Approximate values: calculated results with some random noise added.

Based on approximate HSE, the E_bind (neutral defects, positive means attraction) for the complex formed by Al incorporated on the Ge sublattice and an O monovacancy (Al_Ge–V_O) in alpha-quartz germanium(IV) oxide is estimated at about 1.38 eV.
Evaluating the E_bind (neutral defects, positive means attraction) for In on Si's site next to Sn on Si's site in diamond cubic Si (Fd-3m) with approximate HSE gives 0.3 eV.
At the approximate HSE level, the E_bind (neutral defects, positive means attraction) for the complex formed by F incorporated on the O sublattice and an O monovacancy (F_O–V_O) in magnesium monoxide (Fm-3m) is -0.14 eV.
Property: E_bind (neutral defects, positive means attraction); system: S on O's site next to Zr on Ga's site in beta-Ga2O3 (C2/m); approximate HSE value: about -1.15 eV.
System: C on O's site next to interstitial Li in monoclinic HfO2 (P21/c); functional: approximate HSE; E_bind (neutral defects, positive means attraction): 4.1 eV.
With exchange and correlation described by approximate HSE, the E_bind (neutral defects, positive means attraction) for the complex formed by Ti incorporated on the Mo sublattice and H at an interstitial site (Ti_Mo–H_i) in 2H-moly disulfide (P6_3/mmc) is 1.31 eV.
Approximate HSE puts the E_bind (neutral defects, positive means attraction) for the complex formed by Ca incorporated on the Al sublattice and Zr incorporated on the Al sublattice (Ca_Al–Zr_Al) in 2H-aluminium nitride at 4.23 eV.
